Approximate values: calculated results with some random noise added.

The approximate DFT-HSE06 functional places the transition level above valence band (-2/-4) for the Si–Si complex (Si_Hf–Si_Hf) in monoclinic hafnium(IV) oxide (remark: some electrons of Si_Hf–Si_Hf(-4) may be the host's own; Si_Hf–Si_Hf(-4) may not be converged) at 5.0 eV.
The table lists the approximate PBE0 transition level above valence band (+2/+1) for the Sr–Y complex (Sr_Hf–Y_Hf) in HfZrO4 (hafnium zirconate) (Pc, atomically ordered alloy) (remark: the host may rearrange around Sr_Hf–Y_Hf(+2); the host may rearrange around Sr_Hf–Y_Hf(+1)) as 0.53 eV.
The approximate DFT-r2SCAN number for the transition level above valence band (-3/-4) of the F–Hf complex (F_O–Hf_Al) in corundum (aluminum(III) oxide) (remark: some electrons of F_O–Hf_Al(-3) may be the host's own; some electrons of F_O–Hf_Al(-4) may be the host's own) is 6.61 eV.
As for Ca on Ga's site next to Zn on Ga's site in wurtzite GaN (P63mc), the transition level above valence band (-1/-2) with approximate DFT-HSE06 comes out at about 1.47 eV.
The approximate DFT-r2SCAN number for the transition level above valence band (+1/-1) of the C–Mg complex (C_O–Mg_Hf) in o-hafnium(IV) oxide (Pca21) is 2.6 eV.
If approximate DFT-HSE06 is used for the Ca–Nb complex (Ca_Hf–Nb_Hf) in monoclinic hafnium(IV) oxide, the resulting transition level above valence band (-2/-3) is 5.37 eV.
Question: For the Al–Al complex (Al_Si–Al_Si) in quartz (silicon(IV) oxide) (P3221), what is the transition level above valence band (-1/-2) in approximate PBE0? Answer: 3.57 eV.
For the C–Ta complex (C_O–Ta_Hf) in monoclinic hafnium(IV) oxide (P21/c) (remark: C_O–Ta_Hf(+7) may not be converged; the host may rearrange around C_O–Ta_Hf(+5); C_O–Ta_Hf(+5) may not be converged), the approximate DFT-r2SCAN transition level above valence band (+7/+5) is about 1.05 eV.
Checked the approximate DFT-r2SCAN transition level above valence band (-1/-2) for the B–Ti complex (B_Si–Ti_Hf) in zircon-type hafnium(IV) silicate and got about 4.1 eV.
For an interstitial Li atom (Li_i) in α-quartz silicon(IV) oxide (P3221) (remark: the host may rearrange around Li_i(-1)), the approximate DFT-r2SCAN transition level above valence band (+1/-1) is about 5.9 eV.
For the Al–B complex (Al_B–B_N) in h-boron nitride, the approximate PBE0 transition level above valence band (+1/0) is about 2.46 eV.
